Surrogate-model predictions

surrogate HSE06 predicts that a sodium–nitrogen defect pair (Na_i–N_O) in baddeleyite-type hafnium oxide has a complex binding energy for Fermi energy at mid-gap (positive if bound) of 0.37 eV.
ML-predicted HSE06 gives a nitrogen–carbon defect pair (N_i–C_i) in monoclinic zirconia (P2_1/c) a complex binding energy for C_i⁺⁴ + N_i⁻¹ → (C_i–N_i)⁺³ (positive if bound) of 2.41 eV.